Estimates, from a fitted model

ML-estimated bandgap [eV]:
K4HgI6 | 3.2
FeNbP$_3$Te$_8$Ti | 0.24
RbDyTe2 | 2.3
Lu$_{0.41}$Tm$_{0.59}$PO$_4$ | 8.3
Rb$_{0.98}$Cs$_{0.02}$S | 2.5
Cu$_{2.85}$Ag$_{0.15}$AsSe$_3$S | 0.8
Bi$_4$Cu$_{12}$O$_{13}$ | 1.6
Lu0.65Tb0.35VO4 | 3.6
AgNdCS4 | 2.7
LuAgSe2 | 1.8
CrV$_{0.5}$As$_{0.5}$O$_4$ | 2.6
BaEuSe$_4$Sn | 1.8
DyK$_{0.2}$Tl$_{0.8}$S$_2$ | 2.1
Cs$_2$NaVCl$_{5.52}$F$_{0.48}$ | 2.7
BrGdO$_4$Sb$_2$ | 2.2
KO$_7$Se$_2$Ta | 4.5
Cu$_2$ZnSn$_{0.11}$Ge$_{0.89}$S$_4$ | 2.0
Sm(AlTe2)3 | 1.3
Ga$_{0.39}$Sb$_{1.61}$Te$_{0.06}$ | 0.46
MgGa2TeSe3 | 2.6
InS$_6$Y$_3$ | 2.3
ordered RbSe$_{0.5}$S$_{1.5}$ | 2.2
CdGaKO$_3$ | 3.3
Rb3Nb2AsS11 | 2.0